Surrogate-model predictions

| Compound | Space group | System | Functional | Result |
|---|---|---|---|---|
| bixbyite indium oxide | - | Mg–Lu complex (MgIn–LuIn) | surrogate HSE06 hybrid DFT | E_bind (Lu_In[0] + Mg_In[0] ⇌ (Lu_In–Mg_In)[0], positive means attraction) 0.1 eV |
| 4H-silicon carbide | - | vacancy–Bi complex (VSi–BiC) | ML-HSE06 hybrid DFT | E_bind (neutral pair from neutral constituents, positive means attraction) 6.2 eV |
| HfO2 | Pca21 | In on Hf's site next to interstitial C | surrogate HSE06 hybrid DFT | E_bind (In_Hf[-] + C_i[2-] ⇌ (In_Hf–C_i)[3-], positive means attraction) -0.05 eV |
| hexagonal La2O3 | P-3m1 | Sr on La's site next to Ta on La's site | surrogate HSE06 hybrid DFT | E_bind (Sr_La[-] + Ta_La[2-] ⇌ (Sr_La–Ta_La)[3-], positive means attraction) -0.02 eV |